Learned estimates of DFT results for real and hypothetical materials (not calculations):

Crystal  Functional  Remark  Interfacial work of separation [J/m²]
Im-3m Mo(111) on R-3m RbHoSe2(0001), fit 2  ML-r²SCAN+rVV10  this method failed a lab check  0.33